Predictions of a model fitted to DFT for materials that may not exist:

When TiNpKO<sub>5</sub> [C2/c] is calculated with ML-r²SCAN (remark: without LO-TO splitting), the maximum zone-center phonon frequency (no LO-TO splitting) is 833 cm⁻¹. When CaMg2Zn6Cr3N12 [I-42m] is calculated with ML-r²SCAN (remark: without LO-TO splitting), the maximum zone-center phonon frequency (no LO-TO splitting) is 858 cm⁻¹. When Mg<sub>3</sub>In<sub>3</sub>Si<sub>2</sub>Au<sub>7</sub>Se<sub>9</sub>S<sub>6</sub> [P-1] is calculated with ML-r²SCAN+rVV10 (remark: without LO-TO splitting), the maximum zone-center phonon frequency (no LO-TO splitting) is 508 cm⁻¹. We ran ML-r²SCAN+rVV10 on MgLiKSiS<sub>4</sub> [Pca2<sub>1</sub>] (remark: without LO-TO splitting) and found that its maximum zone-center phonon frequency (no LO-TO splitting) is 565 cm⁻¹. We ran ML-r²SCAN on RhCaF<sub>6</sub> [R-3] (remark: without LO-TO splitting) and found that its maximum zone-center phonon frequency (no LO-TO splitting) is 615 cm⁻¹. When Ca7Pd3O12 [C2] is calculated with ML-r²SCANh (remark: without LO-TO splitting), the maximum zone-center phonon frequency (no LO-TO splitting) is 598 cm⁻¹. We ran ML-r²SCAN+rVV10 on Mg<sub>2</sub>CuBS<sub>4</sub> [I-4] (remark: without LO-TO splitting) and found that its maximum zone-center phonon frequency (no LO-TO splitting) is 578 cm⁻¹. When Ga3CrO6 [P21/m] is calculated with ML-PBEsol+U (remark: without LO-TO splitting), the maximum zone-center phonon frequency (no LO-TO splitting) is 759 cm⁻¹. When VBrF<sub>2</sub> [C2/m] is calculated with ML-r²SCAN+U (remark: without LO-TO splitting), the maximum zone-center phonon frequency (no LO-TO splitting) is 510 cm⁻¹. When As<sub>2</sub>S<sub>2</sub>Se [R-3m] is calculated with ML-HSE06+D3 (remark: without LO-TO splitting), the maximum zone-center phonon frequency (no LO-TO splitting) is 326 cm⁻¹. When K2CrO4 [Cm] is calculated with ML-r²SCAN (remark: without LO-TO splitting), the maximum zone-center phonon frequency (no LO-TO splitting) is 947 cm⁻¹. When CuGeF<sub>6</sub> [P-1] is calculated with ML-r²SCAN+U (remark: without LO-TO splitting), the maximum zone-center phonon frequency (no LO-TO splitting) is 660 cm⁻¹. When Mg<sub>2</sub>Rh<sub>3</sub>Ca [P6<sub>3</sub>/mmc] is calculated with ML-r²SCAN (remark: without LO-TO splitting), the maximum zone-center phonon frequency (no LO-TO splitting) is 302 cm⁻¹. When Fe<sub>2</sub>Cr<sub>2</sub>Ca<sub>3</sub>O<sub>8</sub> [Fd-3m] is calculated with ML-r²SCAN+U (remark: without LO-TO splitting), the maximum zone-center phonon frequency (no LO-TO splitting) is 674 cm⁻¹. We ran ML-r²SCAN+U on Be<sub>2</sub>MnS<sub>2</sub>O<sub>8</sub> [P2] (remark: without LO-TO splitting) and found that its maximum zone-center phonon frequency (no LO-TO splitting) is 1228 cm⁻¹. We ran ML-r²SCAN on Ca3SbP [P21/c] (remark: without LO-TO splitting) and found that its maximum zone-center phonon frequency (no LO-TO splitting) is 305 cm⁻¹.